crystal; symmetry; theory; lowest plasma frequency [eV]
AuAg2Ca; #160; ML-r2SCAN; 4.87